Properties predicted by machine learning for possibly hypothetical materials

Cu(111)/KTaO3(110) by ML-r²SCAN+rVV10 (remark: this method failed a lab check) → interfacial work of separation 0.80 J m-2
Sn(100)/ZrSiO4(101) by ML-r²SCAN+rVV10 (remark: this method failed a lab check) → interfacial work of separation 0.75 J m-2
Al(111)/Mo2C(101) by ML-r²SCAN+rVV10 (remark: this method failed a lab check) → interfacial work of separation 3.42 J m-2
Hf(0001)/WO2(100) by ML-r²SCAN+rVV10 (remark: this method failed a lab check) → interfacial work of separation 3.49 J m-2